Machine-learning estimates, not calculations

{"formula": "cubic ZrN(100) covered by tetragonal RuO2(101)", "xc": "estimated r²SCAN+rVV10", "work of separation [J m⁻²]": 3.1}
{"formula": "tetragonal ZnF2(100) covered by tetragonal BaWO4(112)", "xc": "estimated r²SCAN+rVV10", "work of separation [J m⁻²]": 0.9}
{"formula": "cubic CdSe(110) covered by cubic YNiBi(100)", "xc": "estimated r²SCAN+rVV10", "work of separation [J m⁻²]": 1.1}
{"formula": "P4/mmm CoPt(100) on Fddd Sc2S3(001)", "xc": "estimated r²SCAN+rVV10", "remark": "this method failed a lab check: work of separation", "work of separation [J m⁻²]": 1.9}
{"formula": "I4/mmm In(101) on Fd-3m Si(100)", "xc": "estimated r²SCAN+rVV10", "remark": "this method failed a lab check: work of separation", "work of separation [J m⁻²]": 1.5}
{"formula": "Fm-3m Cu(100) on P21/c Pb2O3(10-1)", "xc": "estimated r²SCAN+rVV10", "remark": "this method failed a lab check: work of separation", "work of separation [J m⁻²]": 2}
{"formula": "tetragonal LaOCl(001) covered by tetragonal La2BiO2(101)", "xc": "estimated r²SCAN+rVV10", "remark": "this method failed a lab check: work of separation", "work of separation [J m⁻²]": 0.5}
{"formula": "hexagonal Er(10-10) covered by orthorhombic NiSi(111)", "xc": "estimated r²SCAN+rVV10", "work of separation [J m⁻²]": 3.8}
{"formula": "I4/mcm Ir3Si(110) on C2/m Ni3Sn4(20-1)", "xc": "estimated r²SCAN+rVV10", "work of separation [J m⁻²]": 3.7}
{"formula": "hexagonal Zr2InN(0001) covered by cubic ZrRh3(100)", "xc": "estimated r²SCAN+rVV10", "work of separation [J m⁻²]": 5.7}
{"formula": "cubic Na2Te(110) covered by cubic AlAs(110)", "xc": "estimated r²SCAN+rVV10", "work of separation [J m⁻²]": 0.5}
{"formula": "I4/mmm Gd2BiO2(101) on Immm Rb2PtS2(011)", "xc": "estimated r²SCAN+rVV10", "remark": "this method failed a lab check: work of separation", "work of separation [J m⁻²]": 0.7}
{"formula": "cubic RbBr(100) covered by cubic LaPb3(110)", "xc": "estimated r²SCAN+rVV10", "remark": "this method failed a lab check: work of separation", "work of separation [J m⁻²]": 0.4}
{"formula": "hexagonal Ti5Si3(10-11) covered by cubic YPt2(110)", "xc": "estimated r²SCAN+rVV10", "work of separation [J m⁻²]": 4}
{"formula": "hexagonal PtSb(10-10) covered by cubic Na(110)", "xc": "estimated r²SCAN+rVV10", "work of separation [J m⁻²]": 1.4}
{"formula": "tetragonal AgAuF4(110) covered by tetragonal ZnSnP2(110)", "xc": "estimated r²SCAN+rVV10", "work of separation [J m⁻²]": 1}
{"formula": "cubic Cu(111) covered by cubic Sr3SnO(100)", "xc": "estimated r²SCAN+rVV10", "work of separation [J m⁻²]": 1.7}
{"formula": "P213 PdGa(110) on Pm-3m FeCo(110)", "xc": "estimated r²SCAN+rVV10", "work of separation [J m⁻²]": 3.6}
{"formula": "tetragonal Cu2WS4(001) covered by tetragonal Cu2CdSnS4(001)", "xc": "estimated r²SCAN+rVV10", "work of separation [J m⁻²]": 0.4}
{"formula": "W(111) [Pm-3n] covered by cubic Mo3Si(111)", "xc": "estimated r²SCAN+rVV10", "work of separation [J m⁻²]": 6.7}
{"formula": "rhombohedral NaInS2(10-11) covered by tetragonal Nb5Ge3(211)", "xc": "estimated r²SCAN+rVV10", "remark": "this method failed a lab check: work of separation", "work of separation [J m⁻²]": 1.1}
{"formula": "P21/c LaTaO4(100) on Pnma CaSnO3(010)", "xc": "estimated r²SCAN+rVV10", "work of separation [J m⁻²]": 1.4}
{"formula": "orthorhombic SrTa2O6(001) covered by cubic PrCd(110)", "xc": "estimated r²SCAN+rVV10", "remark": "this method failed a lab check: work of separation", "work of separation [J m⁻²]": 1.4}
{"formula": "I4/mmm TiAl3(112) on P63/mmc BaAgSb(0001)", "xc": "estimated r²SCAN+rVV10", "remark": "this method failed a lab check: work of separation", "work of separation [J m⁻²]": 0.6}
{"formula": "cubic RuGe(100) covered by cubic V(100)", "xc": "estimated r²SCAN+rVV10", "remark": "this method failed a lab check: work of separation", "work of separation [J m⁻²]": 4.4}
{"formula": "TaN-ended Ta2N(10−11) with a Cu3Au(111) overlayer", "xc": "estimated r²SCAN+rVV10", "remark": "this method has passed no lab check, and failed one on pairs that react", "work of separation [J m⁻²]": 2.5}
{"formula": "tetragonal FeGa3(111) covered by cubic CdSe(111)A", "xc": "estimated r²SCAN+rVV10", "work of separation [J m⁻²]": 1.2}
{"formula": "orthorhombic NiGe(001) covered by hexagonal MnAs(10-10)", "xc": "estimated r²SCAN+rVV10", "work of separation [J m⁻²]": 1.6}
{"formula": "polar orthorhombic hafnia-type ZrO2(210) with a Ga(010) overlayer", "xc": "estimated r²SCAN+rVV10", "remark": "this method failed a lab check: a work of adhesion's change between two substrates", "work of separation [J m⁻²]": 0.8}
{"formula": "Pm-3m HfRu(100) on P-1 In4Sn3O12(01-1)", "xc": "estimated r²SCAN+rVV10", "remark": "this method failed a lab check: work of separation", "work of separation [J m⁻²]": 4.3}
{"formula": "Fm-3m Cu(100) on Cmcm YSi(111)", "xc": "estimated r²SCAN+rVV10", "work of separation [J m⁻²]": 2.4}
{"formula": "rhombohedral NaRhO2(10-14) covered by tetragonal CuMnAs(100)", "xc": "estimated r²SCAN+rVV10", "remark": "this method failed a lab check: work of separation", "work of separation [J m⁻²]": 2.2}